A fitted model's guesses for real and hypothetical materials (not first-principles results).

We ran ML-r2SCAN with HSE06 band edges on a carbon-for-antimony substitution in InMg2SbN4 (Pmn21) (remark: further charges may be stable) and found that its transition level above valence band (0/-1) is 1.26 eV.
We ran ML-hybrid DFT (HSE06) on a missing hafnium atom in W2HfO8 (C2/c) (remark: further charges may be stable) and found that its transition level above valence band (0/-1) is 1.77 eV.